# Properties predicted by machine learning for materials that may not exist (not first-principles results)

We ran ML-r2SCAN meta-GGA on orthorhombic MgMnP [Pmna] and found that its B/G is 1.38.
We ran ML-r2SCAN meta-GGA on rhombohedral Y₆TiAl₁₀In₆Rh₆ [R3̄m] and found that its B/G is 2.03.
When rhombohedral BaGeF [R3̄m] is calculated with ML-r2SCAN meta-GGA, the B/G is 1.71.
We ran ML-r2SCAN meta-GGA on tetragonal Pt₂NiRe [P4/mmm] and found that its B/G is 2.28.